Machine-learning estimates, not calculations

Q: What does surrogate DFT-HSE06 give for H at an interstitial site paired with substitutional Pd in diamond-cubic Ge (remark: shallow levels aren't counted)?
A: The acceptor level (0/-1) above E<sub>v</sub> is 0.32 eV.

Task: estimate the ML-estimated DFT-HSE06 result for a Si antisite on the Hf site paired with Ge at the Si position in HfSiO<sub>4</sub> (I4<sub>1</sub>/amd) (remark: shallow levels aren't counted).
Answer: transition level (-2/-4) above E<sub>v</sub> 6.36 eV

Q: What does ML-estimated DFT-HSE06 give for Sn on Ge's site next to interstitial H in α-quartz GeO2 (P3121)?
A: The association energy (Fermi energy at the conduction band edge, positive if bound) is 0.94 eV.

Task: estimate the surrogate DFT-HSE06 result for La on Mg's site next to Sc on Mg's site in MgO (Fm-3m) (remark: shallow levels aren't counted).
Answer: double donor level (+2/+1) above E<sub>v</sub> 5.68 eV

Q: What does ML-DFT-r2SCAN give for La migration by the vacancy mechanism in SiC (F-43m) (3C, on Si's site, paired with a vacancy of Si, charge -1)?
A: The migration barrier is 4.58 eV.

Q: What does ML-estimated DFT-HSE06 give for Fe on Zr's site next to Ga on Zr's site in HfZrO4 (Pc) (an ordered alloy)?
A: The association energy (Fe<sub>Zr</sub><sup>+1</sup> + Ga<sub>Zr</sub><sup>+1</sup> ⇌ (Fe<sub>Zr</sub>-Ga<sub>Zr</sub>)<sup>+2</sup>, positive if bound) is 0.23 eV.

Task: estimate the ML-DFT-HSE06 result for interstitial O paired with Y at the Zn position in wurtzite ZnO.
Answer: association energy (neutral defects, positive if bound) 0.34 eV

Q: What does ML-estimated DFT-HSE06 give for a Sc antisite on the O site paired with Ge at the Sc position in bixbyite Sc<sub>2</sub>O<sub>3</sub>?
A: The association energy (Ge<sub>Sc</sub><sup>-1</sup> + Sc<sub>O</sub><sup>+1</sup> ⇌ (Ge<sub>Sc</sub>-Sc<sub>O</sub>)<sup>0</sup>, positive if bound) is 3.23 eV.